Approximate values from a learned model for real and hypothetical materials (not first-principles results):

Crystal, Space group, System, Functional, Remark, Result
OAl2, Pnnm, "Al diffusing interstitially, path: the easiest", ML-r2SCAN on a learned potential's paths, -, diffusion barrier 0.53 eV
SiSe2, P63mc, "Si vacancy, in the growth that favours it most", ML-r2SCAN+rVV10 with HSE06 band edges, further charges may be stable, defect formation energy at mid-gap 1.28 eV
La3GeSeO9, C2, -, ML-r2SCAN+U, -, G 47.0 GPa
Mg2Co3AlSe8, R-3m, -, ML-DFT-HSE06, -, estimated band-gap energy 1.57 eV
K5NaH6(11-1) slab, C2/m, -, ML-DFT-r2SCAN, -, surface energy σ 0.24 J/m²
Tl3O2, P4mm, -, ML-DFT-r2SCAN, -, estimated band-gap energy 0.11 eV
ZrCoIr(010) slab, Cmcm, -, ML-DFT-r2SCAN, -, surface energy σ 2.28 J/m²
"melt-quenched amorphous silicon lanthanum tantalum oxide (La/(Si+La+Ta) = 0.37, Ta/(Si+La+Ta) = 0.18)", -, -, an ML model of a learned potential, -, mass per unit volume 4.96 g cm⁻³
1L antimonene supported on Ru (11-20), -, -, ML-r2SCAN+rVV10, -, work of separation without relaxation 4.67 J/m²
SrSF, Cmce, interstitial H (H(i)), ML-r2SCAN with HSE06 band edges, further charges may be stable, trap level Et − Ev (-/0) 0.75 eV
SiMg/a-ZrO2 interface, -, -, ML-DFT-r2SCAN, a learned potential made the glass; this method failed a lab check, effective metal work function 3.58 eV
Ca3La8MgCu3Si6O31, P-1, -, ML-DFT-r2SCAN, -, G 56 GPa